Estimated by a model fitted to DFT

surrogate r²SCAN+rVV10 gives TiSi2(010) (Cmcm)/TbHg(111) an interfacial work of separation of 2.78 J/m^2.
surrogate r²SCAN+rVV10 predicts that Lu2WO6(001)/LiBr(110) has an interfacial work of separation of 1.14 J/m^2.
surrogate r²SCAN+rVV10 gives OsSb2(010)/ScAl3C3(10-12) an interfacial work of separation of 1.78 J/m^2.
surrogate r²SCAN+rVV10 predicts that CuAl(10-1)/ThO2(111) (remark: this method failed a lab check: work of separation) has an interfacial work of separation of 1.13 J/m^2.